Estimates from a network trained on simulations for real and hypothetical materials (not calculations):

Task: estimate the ML-r2SCAN result for MgPd4GaAl2 (R-3m).
Answer: density of states at the Fermi energy 0.307 per eV per atom

Q: What does ML-r2SCAN give for Gd2Mo3O12 (Pbcn)?
A: The optical refractive index is 1.70.